Values estimated by a neural network for known or invented materials (not first-principles results):

Crystal, Functional, Remark, CBO (barrier for electrons) [eV]
amorphous B0.6P0.4O1.9 on In2AsP, ML-r2SCAN with hybrid band edges, a learned potential made the glass; this method failed a lab check, 5.11
amorphous Ga0.9Hf0.1O1.13N0.28 on InP, ML-r2SCAN with hybrid band edges, a learned potential made the glass; this method failed a lab check, 0.70
amorphous BeGeO3 on 4H-SiC, ML-r2SCAN with hybrid band edges, a learned potential made the glass; this method failed a lab check, 0.49
GaN covered by B₀.₆Nb₀.₄O₁.₉, ML-r2SCAN with hybrid band edges, a learned potential made the glass; this method failed a lab check, 1.36
InGaAs₂ covered by Zn₀.₆Y₀.₄O₀.₇₃N₀.₃₁, ML-r2SCAN with hybrid band edges, a learned potential made the glass; this method failed a lab check, 1.12
amorphous Al0.9Hf0.1O1.33N0.15 on SiGe, ML-r2SCAN with hybrid band edges, a learned potential made the glass; this method failed a lab check, 1.98
GaN covered by Sc₀.₈Ti₀.₂O₁.₆, ML-r2SCAN with hybrid band edges, a learned potential made the glass; this method failed a lab check, 1.39
InGaAs₂ covered by LaAlO₃, ML-r2SCAN with hybrid band edges, a learned potential made the glass; this method failed a lab check, 3.00
ML WSe₂ covered by Al₀.₅Pr₀.₅O₁.₂₉N₀.₁₄, ML-r2SCAN with hybrid band edges, a learned potential made the glass; this method failed a lab check; 4f levels left out, 2.45
amorphous Al0.9Ta0.1O1.16N0.29 on 4H-SiC, ML-r2SCAN with hybrid band edges, a learned potential made the glass; this method failed a lab check, 0.78
GaN covered by Si₀.₉B₀.₁O₁.₁₉N₀.₅₁, ML-r2SCAN with hybrid band edges, a learned potential made the glass; this method failed a lab check, 3.55
4H-SiC covered by Ta₀.₉Hf₀.₁O₂.₄₅, ML-r2SCAN with hybrid band edges, a learned potential made the glass; this method failed a lab check, 0.37